Properties predicted by machine learning for possibly hypothetical materials (not first-principles results).

Task: estimate the ML-DFT (r2SCAN) result for NiCoCrNbO6(011) in Pna2_1, #33.
Answer: r2SCAN-calculated nitrogen adsorption energy ΔE_N 1.2 eV

Q: What does ML-DFT (r2SCAN) give for BaTa2O6 in C2/c, #15?
A: The ε_s is 25.